Estimates, from a fitted model

compound | ML-estimated work function [electronvolts]
Gd2C = 2.78
Zn₁.₃Ge₀.₇N₂ = 5.18
GePbSe₂ = 4.72
Hf₀.₉₇Zr₀.₀₃C₀.₈₂ = 3.63
RuSi₂ = 4.96
NdTe₀.₉Se₂.₁ = 4.93
KAgTiTe3 = 4.00
NaLi₂H₆N₃ = 3.91
Nb2GeTe4 [P21/c] = 4.47
B₂Ir = 5.32
Ti₄.₉₅₂Si₂.₈₈Pt₀.₀₅₀₄Al₀.₁₁₇₆ = 3.83
AlZn3As3 = 4.69
PrTl₅.₈₂H₀.₀₅ = 3.78
ordered CoSb₀.₂₅P₀.₇₅ = 5.09
Ni0.1Sr0.9B6 = 3.25
RbOs₂P₂ = 1.16